# A fitted model's guesses

Calculations on Ta₆Ni₁₆Si₇ in Fm3̄m with ML-r2SCAN (remark: without LO-TO splitting) yield a top zone-centre optical mode of 475 1/cm.
Calculations on ZnGa4P4O in R3m with ML-r2SCAN (remark: without LO-TO splitting) yield a top zone-centre optical mode of 507 1/cm.
Calculations on Hg₄Bi₆O₁₃ in Amm2 with ML-r2SCAN (remark: without LO-TO splitting) yield a top zone-centre optical mode of 644 1/cm.
With ML-r2SCAN, we obtain for Fr₂RbRe₃Pb₃O₁₈ in P2₁/m (remark: without LO-TO splitting) a top zone-centre optical mode of 934 1/cm.